Formula & Theory & Remark & Rigid work of separation [J m⁻²] \\
\hline
crystalline IrTc deposited on a-ZrO$_2$, with 4.5 interfacial O atoms per nm² & ML-r2SCAN & a learned potential made the glass & 2.38 \\
crystalline Ti$_3$Zn deposited on a-Al$_2$O$_3$, with 4.5 interfacial O atoms per nm² & ML-r2SCAN & a learned potential made the glass & 2.90 \\
largely disordered La$_3$Re deposited on a-HfSiO$_4$, with 2 interfacial O atoms per nm² & ML-r2SCAN & a learned potential made the glass & 3.01 \\
crystalline ScTaN2 on amorphous ZrO2 with 4.5 O/nm² between them & ML-r2SCAN & a learned potential made the glass & 5.31 \\
ReTc on amorphous ZrO2 & ML-r2SCAN & a learned potential made the glass & 2.82 \\
W$_3$Ir deposited on a-ZrO$_2$, with 2 interfacial O atoms per nm² & ML-r2SCAN & a learned potential made the glass & 3.42 \\
crystalline Pt$_3$V deposited on a-ZrO$_2$ & ML-r2SCAN & a learned potential made the glass & 2.61 \\
largely disordered BeW on amorphous HfO2 with 7 O/nm² between them & ML-r2SCAN & a learned potential made the glass & 2.76 \\